compound	symmetry	system	theory	remark	result
Ba2HgSb2	Ibam	Se on Sb's site, in the growth that favours it most	ML-r2SCAN+rVV10 with HSE06 band edges	further charges may be stable	formation energy with the Fermi level at midgap 1.13 eV
orthorhombic TlNb$_3$O$_8$	Cmm2	-	ML-r²SCAN	-	predicted band gap E$_g$ 2.69 eV
Mg4BAsSe4	P63mc	-	ML-r²SCAN	-	electronic dielectric permittivity ε$_{el}$ (r2SCAN meta-GGA) 5.36
tetragonal strontium tetraborate (SrB$_4$O$_7$)	I4cm	-	ML-r²SCAN	-	high-frequency relative permittivity 2.93
ZnO-SiO$_2$-HfO$_2$-In$_2$O$_3$ glass (28.9 mol% SiO$_2$, 12.4 mol% HfO$_2$ and 3.1 mol% In$_2$O$_3$, balance ZnO)	-	-	ML-r²SCAN	a learned potential made the glass	total dielectric constant (electronic + ionic) 10.9
InAs/Al0.0625Ga0.9375Sb on In0.375Al0.625Sb(001)	-	-	ML-HSE06 with spin–orbit coupling	this method failed a lab check	E$_c$(second layer) - E$_c$(first layer) 0.77 eV
tetragonal BaCoRuAs$_2$	I-4m2	-	ML-r²SCAN	-	modulus of rigidity 41.5 GPa
SmGaTe2	P21/m	-	ML-HSE06	4f levels left out	predicted band gap E$_g$ 1.29 eV